ML estimates for known or invented materials (not simulated directly)

| compound | method | remark | predicted Tauc band gap [eV] |
|---|---|---|---|
| 44.9Al2O3-44.9GeO2-10.1HfO2 glass (mol%) | ML-r2SCAN with HSE06's shift | a learned potential made the glass; this method failed a lab check | 4.90 |